Properties predicted by machine learning for real and hypothetical materials (not calculations):

We ran ML-DFT-r2SCAN on Ge7Ta3N12 [P6_3/mcm, #193] and found that its ΔH_f is -0.46 eV per atom.